Learned estimates of DFT results for real and hypothetical materials (not calculations).

melt-quenched amorphous Hf₀.₅₅Al₀.₃₂Si₀.₁₃O₁.₅N₀.₂₂ / ML-r²SCAN+rVV10 (remark: a learned potential made the glass) / per-atom formation energy -3.2 eV atom⁻¹
(20-1)-oriented CrAs₂ surface (C2/m) / ML-r²SCAN / ΔE_OH* (r2SCAN) 0.1 eV
largely disordered Ru₃Sr deposited on HfO₂, with 7 interfacial O atoms per nm² / ML-r²SCAN (remark: a learned potential made the glass; this method failed a lab check) / EWF 3.9 eV
GaSb/AlAs0.1875Sb0.8125 on InP(110) / ML-HSE06 + spin-orbit coupling (remark: this method failed a lab check) / valence band lineup (GaSb measured from AlAs₀.₁₈₇₅Sb₀.₈₁₂₅) 0.6 eV
In₀.₂₅Al₀.₇₅As₀.₉₃₇₅P₀.₀₆₂₅/In₀.₁₂₅Ga₀.₈₇₅As₀.₂₅P₀.₇₅ heterojunction on AlAs(001) / ML-HSE06 + spin-orbit coupling (remark: this method failed a lab check) / valence band lineup (In₀.₂₅Al₀.₇₅As₀.₉₃₇₅P₀.₀₆₂₅ measured from In₀.₁₂₅Ga₀.₈₇₅As₀.₂₅P₀.₇₅) -0.1 eV
Ga₂SnF₈ (P-3m1) / ML-HSE06 / estimated VBM–CBM gap 4.8 eV
melt-quenched amorphous Se₅₉Si₂₉Ge₁₂ / ML-r²SCAN (remark: a learned potential made the glass) / static dielectric constant ε_0 8
Si channel with a Mg₀.₅Ti₀.₅O₁.₂₉N₀.₁₄ dielectric / ML-r²SCAN with hybrid band edges (remark: a learned potential made the glass; this method failed a lab check) / conduction-edge offset (Mg₀.₅Ti₀.₅O₁.₂₉N₀.₁₄ minus Si) 0.6 eV
LaCuAl11 (C2/m), (001) surface / ML-r²SCAN / surface formation energy 1.0 J/m2
TiNi₂Ga on top of 6H-SiC(0001) / ML-r²SCAN / energy per unit interface area 1.7 J/m2
InZr4N5 (R-3m), (10-11) surface / ML-r²SCAN / work function Φ 3.4 eV
Ca2Ga2S5 (Pbca), (121) surface / ML-RPBE / RPBE adsorption energy of O 1.1 eV
SrBMnSbO6 (Pc), neutral O vacancy, O-rich / ML-r²SCAN+U / defect formation energy 3.5 eV
Cs₂OsI₅Cl (I4mm) / ML-r²SCAN+rVV10 / effective hole mass 1.4 m_e
ZrO(N₂O₄) (P4/nmm) / ML-r²SCAN+rVV10 / enthalpy of formation -1.3 eV atom⁻¹
melt-quenched amorphous GeO₂-SiO₂ (molar ratio 72:28) / ML-r²SCAN+rVV10 (remark: a learned potential made the glass) / modulus of elasticity 49 GPa